Machine-learning estimates, not calculations

C2/m Sb2AsS2(20-1) on I-42d CdSnAs2(100) / ML-predicted r²SCAN+rVV10 / work of separation per unit area: 0.25 J/m2
R-3m PtTe(0001) on Fm-3m PtIn2(111) / ML-predicted r²SCAN+rVV10 / work of separation per unit area: 0.87 J/m2
CaAg (111) covered by Pd (110) / ML-predicted r²SCAN+rVV10 / work of separation per unit area: 3.4 J/m2
Nb (110) covered by Mo₅Ge₃ (110) / ML-predicted r²SCAN+rVV10 / work of separation per unit area: 4.22 J/m2
I41/amd NbBO4(110) on Fm-3m PbSe(110) / ML-predicted r²SCAN+rVV10 / work of separation per unit area: 0.36 J/m2
Pb (001)/ZrO₂ (001) (baddeleyite structure) / ML-predicted r²SCAN+rVV10 (remark: this method failed a lab check: a work of adhesion's change between two substrates) / interface separation energy: 0.47 J/m2
BaAl₂O₄ (0001) covered by TbTe (100) / ML-predicted r²SCAN+rVV10 (remark: this method failed a lab check: work of separation) / work of separation per unit area: 1.04 J/m2
Ti₅Al₂C₃ (0001) covered by LaZn₅ (0001) / ML-predicted r²SCAN+rVV10 / work of separation per unit area: 4.06 J/m2
Re (0001)/LiAlO₂ (100) (γ-LiAlO2 structure) / ML-predicted r²SCAN+rVV10 (remark: this method failed a lab check: a work of adhesion's change between two substrates) / interface separation energy: 0.68 J/m2
Ag (100) covered by TaSi₂ (101̄1) / ML-predicted r²SCAN+rVV10 / work of separation per unit area: 2.14 J/m2
I4/mcm Ta2Ni(211) on P63/mmc Ti(10-11) / ML-predicted r²SCAN+rVV10 / work of separation per unit area: 4.6 J/m2
LaPb₃ (100) covered by PtSe₂ (0001) / ML-predicted r²SCAN+rVV10 / work of separation per unit area: 1.07 J/m2